# Properties predicted by machine learning for materials that may not exist

compound; symmetry; system; method; remark; result
YMgCoAl2; P4/mmm; -; ML-DFT-r2SCAN; -; intraband plasma frequency 2.52 eV
Cr1 Si2 Ta2; No. 127; (100) face; ML-DFT-r2SCAN; -; WF 4.26 eV
1L-SnSe supported on Pb(100); -; -; ML-r2SCAN+rVV10; -; unrelaxed interfacial cleavage energy 0.48 J m⁻²
Bi2 Pd1; No. 12; -; ML-r2SCAN+rVV10; -; bulk modulus K 64 GPa
ScSb3Te6; R-3m; Fe on Sb's site; an ML model of the study of a defect (r2SCAN+rVV10, against HSE06's band edges); further charges may be stable; defect formation energy at mid-gap under the most favorable growth conditions 0.53 eV
Bi1 Mg1 Sn2; No. 225; -; ML-DFT-r2SCAN; -; bulk resistivity at room temperature 23.9 micro-ohm cm
amorphous Al2O3 with an AlPt overlayer, with 7 interfacial O atoms per nm²; -; -; ML-DFT-r2SCAN; "a learned potential made the glass; this method failed a lab check"; effective gate work function φ_m,eff 4.89 eV
Cl5 Tl1; No. 2; -; ML-rev-vdW-DF2; -; estimated E_gap 1.41 eV
Ge2 Mg2 O12 Sc2 Te1; No. 5; -; ML-DFT-r2SCAN; -; estimated E_gap 3.74 eV
Ir(C4H8O2)F2·2H2O; No. 14; -; ML-r2SCAN+rVV10; -; enthalpy of formation -0.70 eV atom⁻¹
Ba3Hg2As9P; P-62c; P vacancy; ML-DFT-HSE06; further charges may be stable; (+1/0) thermodynamic transition level above the valence band edge 0.55 eV
In0.0625Al0.9375Sb/In0.4375Ga0.5625Sb heterostructure, pseudomorphic on GaSb(110); -; -; ML-HSE06 with spin–orbit coupling; this method failed a lab check; valence band offset E_v(In0.0625Al0.9375Sb) − E_v(In0.4375Ga0.5625Sb) -0.53 eV